Machine-learning estimates, not calculations

film of tetragonal Mo5Si3 (110) on CsCl-type TbZn (110)
functional: ML-predicted r2SCAN+rVV10
work of separation: 3.26 J/m²

film of orthorhombic PtGe (011) on fcc Au (110)
functional: ML-predicted r2SCAN+rVV10
work of separation: 2.11 J/m²

R-3c InBO3(10-14) on Pbca HfO2(001)
functional: ML-predicted r2SCAN+rVV10
work of separation: 1.33 J/m²

film of cubic DyH2 (110) on tetragonal MoO2 (001)
functional: ML-predicted r2SCAN+rVV10
work of separation: 2.54 J/m²

Ba (110) bonded to OsB2 (110)
functional: ML-predicted r2SCAN+rVV10
remark: this method has passed no lab check, and failed one on pairs that react
work of separation: 2.03 J/m²

F-43m InP(100) on F-43m GaAs(110)
functional: ML-predicted r2SCAN+rVV10
work of separation: 1.4 J/m²

film of tetragonal Hf3Te2 (001) on rhombohedral GeTe (11-20)
functional: ML-predicted r2SCAN+rVV10
remark: this method failed a lab check: work of separation
work of separation: 0.36 J/m²

film of tetragonal BaNb4O6 (001) on tetragonal Ta2Si (101)
functional: ML-predicted r2SCAN+rVV10
work of separation: 1.87 J/m²